Estimates, from a fitted model

# ML-estimated Debye temperature [K]; ML-estimated bulk modulus [GPa]; ML-estimated melting point [kelvin]; ML-estimated formation energy [eV/atom]
Li3Hf9Ru5: 270 130 1831 -0.48
ErRh2Ge2: 310 140 1862 -0.9
Cl6Mo (R-3): 170 12 405 -0.9
Zr3.68Sn0.32: 260 90 1808 -0.25
Hf3Si4: 410 150 2143 -0.74
SmGa2Ir3: 330 190 2133 -0.68
hexagonal BaCo2Ni9 (P6/mmm): 350 130 1518 -0.06
NbC2F2: 330 42 1065 -1.3